A fitted model's guesses for real and hypothetical materials (not simulated directly).

According to ML-r2SCAN+rVV10 with HSE06 band edges, Al(111) on top of β-YF3-structured YF<sub>3</sub>(111) has an electron Schottky barrier of 3.2 eV.
At the ML-r2SCAN+rVV10 with HSE06 band edges level, Ce(111) on SnO2(100) (rutile structure) shows an electron Schottky barrier of -0.6 eV.
According to ML-r2SCAN+rVV10 with HSE06 band edges, AgMg(110) on GeO2(110) (rutile structure) has an electron Schottky barrier of 0.4 eV.
According to ML-r2SCAN+rVV10 with HSE06 band edges, Tl(0001) on top of HfO<sub>2</sub>(101) (tetragonal zirconia type) has an electron Schottky barrier of 1.7 eV.
At the ML-r2SCAN+rVV10 with HSE06 band edges level, CuZn(110) on SiC(10−10) (4H structure) shows an electron Schottky barrier of 1.8 eV.
According to ML-r2SCAN+rVV10 with HSE06 band edges, Al(111) on top of lithium niobate-structured LiTaO<sub>3</sub>(10−10) has an electron Schottky barrier of 0.7 eV.
At the ML-r2SCAN+rVV10 with HSE06 band edges level, Ce(111) on top of monoclinic tungsten trioxide-structured WO<sub>3</sub>(−101) shows an electron Schottky barrier of 0.0 eV.
At the ML-r2SCAN+rVV10 with HSE06 band edges level, Fe(110) on Zr-ended SrZrO3(101) (orthorhombic perovskite structure) shows an electron Schottky barrier of 1.8 eV.
At the ML-r2SCAN+rVV10 with HSE06 band edges level, Zn(0001) on top of rhombohedral perovskite-structured LaAlO<sub>3</sub>(10−10) shows an electron Schottky barrier of 1.5 eV.
At the ML-r2SCAN+rVV10 with HSE06 band edges level, Sb(0001) on top of berlinite-structured AlPO<sub>4</sub>(10−12) shows an electron Schottky barrier of 2.6 eV.
At the ML-r2SCAN+rVV10 with HSE06 band edges level, Tl(0001) on top of andalusite-structured Al<sub>2</sub>SiO<sub>5</sub>(101) shows an electron Schottky barrier of 2.3 eV.
At the ML-r2SCAN+rVV10 with HSE06 band edges level, Os(0001) on top of sinoite-structured Si<sub>2</sub>N<sub>2</sub>O(010) shows an electron Schottky barrier of 4.3 eV.
At the ML-r2SCAN+rVV10 with HSE06 band edges level, Ni(111) on top of X2 oxyorthosilicate-structured Y<sub>2</sub>SiO<sub>5</sub>(001) shows an electron Schottky barrier of 3.4 eV.
At the ML-r2SCAN+rVV10 with HSE06 band edges level, Ir(111) on top of rhombohedral perovskite-structured LaAlO<sub>3</sub>(10−14) shows an electron Schottky barrier of 2.1 eV.
At the ML-r2SCAN+rVV10 with HSE06 band edges level, Ta(110) on top of Ca-ended orthorhombic perovskite-structured CaZrO<sub>3</sub>(010) shows an electron Schottky barrier of 0.9 eV.
At the ML-r2SCAN+rVV10 with HSE06 band edges level, Al<sub>3</sub>Sc(111) on top of HfO<sub>2</sub>(−111) (baddeleyite type) shows an electron Schottky barrier of 1.6 eV.
According to ML-r2SCAN+rVV10 with HSE06 band edges, Os(0001) on top of scheelite-structured HfGeO<sub>4</sub>(001) has an electron Schottky barrier of 2.3 eV.
At the ML-r2SCAN+rVV10 with HSE06 band edges level, Zn(0001) on SrF2(111) (fluorite structure) shows an electron Schottky barrier of 3.4 eV.
According to ML-r2SCAN+rVV10 with HSE06 band edges, Co(0001) on top of orthorhombic perovskite-structured NaTaO<sub>3</sub>(001) has an electron Schottky barrier of 0.3 eV.
According to ML-r2SCAN+rVV10 with HSE06 band edges, Ni(001) on top of orthorhombic perovskite-structured YAlO<sub>3</sub>(010) has an electron Schottky barrier of 4.0 eV.
At the ML-r2SCAN+rVV10 with HSE06 band edges level, Cu(111) on NaTaO3(001) (orthorhombic perovskite structure) shows an electron Schottky barrier of 0.2 eV.
At the ML-r2SCAN+rVV10 with HSE06 band edges level, Ag(001) on top of thortveitite-structured Y<sub>2</sub>Si<sub>2</sub>O<sub>7</sub>(111) shows an electron Schottky barrier of 2.5 eV.
According to ML-r2SCAN+rVV10 with HSE06 band edges, Ag(111) on top of orthorhombic perovskite-structured CaZrO<sub>3</sub>(001) has an electron Schottky barrier of 2.1 eV.
At the ML-r2SCAN+rVV10 with HSE06 band edges level, Pb(111) on top of scheelite-structured LiYF<sub>4</sub>(101) shows an electron Schottky barrier of 3.8 eV.